Estimated by a model fitted to DFT

estimated HSE06 run on monoclinic HfO2 [P21/c], Be on Hf's site next to interstitial F finished: Eb for Be_Hf[0] + F_i[1-] ⇌ (Be_Hf–F_i)[1-] (energy released on pairing) = 1.98 eV